AlxGa1−xSb (x = 0.75)/Zn0.1875Cd0.8125S0.6875Se0.3125 interface (substrate: In0.25Al0.75Sb(001))
functional: ML-HSE06+SOC
remark: this method failed a lab check
hole barrier from the first layer into the second: 1.22 eV

GaP/AlxGa1−xP (x = 0.25) interface (substrate: GaAs(001))
functional: ML-HSE06+SOC
remark: this method failed a lab check
hole barrier from the first layer into the second: 0.15 eV

GaSb/InxAl1−xAs (x = 0.0625) interface (substrate: Si(001))
functional: ML-HSE06+SOC
remark: this method failed a lab check
hole barrier from the first layer into the second: 1.66 eV

ZnTe/InxGa1−xP (x = 0.6875) interface (substrate: Al0.75Ga0.25P(001))
functional: ML-HSE06+SOC
remark: this method failed a lab check
hole barrier from the first layer into the second: 0.79 eV